crystal  space group  system  method  remark  valence band maximum below the vacuum level [eV]
CdAuS2  C2/m  (31-1) surface, from the bulk band edges  ML-r2SCAN+rVV10  -  5.54
Si6BO6P3  Cmcm  (011) surface, from the bulk band edges  ML-DFT (r2SCAN)  -  5.91
O₅Sn₂W  #14  (010) facet, from the bulk band edges  ML-hybrid DFT (HSE06)  -  6.36
K₃NpS₈Sc₃  #166  (0001) facet, from the bulk band edges  ML-hybrid DFT (HSE06)  -  2.56
xenotime-type dysprosium arsenate  -  (110) facet, from the bulk band edges  ML-DFT (r2SCAN)  4f levels left out  8.47
CaO₈P₃  #12  (101) facet, from the bulk band edges  ML-hybrid DFT (HSE06)  -  8.72
BaMg₂N₂  #139  (111) facet, from the bulk band edges  ML-hybrid DFT (HSE06)  -  2.75
K₂MoCl₆ (potassium hexachloromolybdate(IV))  #12  (201̄) facet, from the bulk band edges  ML-r2SCAN+U+rVV10  -  6.63
CaAl₂O₄ (monocalcium aluminate)  #66  (023) facet, from the bulk band edges  ML-hybrid DFT (HSE06)  -  7.83
BiIrO₆Sr₃  #15  (010) facet, from the bulk band edges  ML-DFT (r2SCAN)  -  2.28
SmS2  C2/m  (20-1) surface, from the bulk band edges  ML-hybrid DFT (HSE06)  4f levels left out  6.12
F₆Mg₃O₆Sb₄  #217  (100) facet, from the bulk band edges  ML-hybrid DFT (HSE06)  -  7.76
melilite-type Ba₂CuGe₂O₇  -  (001) facet, from the bulk band edges  ML-DFT (r2SCAN)  -  2.69
O₆SnSrTi₂  #160  (0001) facet, from the bulk band edges  ML-DFT (r2SCAN)  -  4.64
C14H24N2O16S2  P-1  (010) surface, from the bulk band edges  ML-hybrid DFT (HSE06)  -  6.75
Ba₈Mn₈O₂₁  #6  (100) facet, from the bulk band edges  ML-hybrid DFT (HSE06)  -  4.33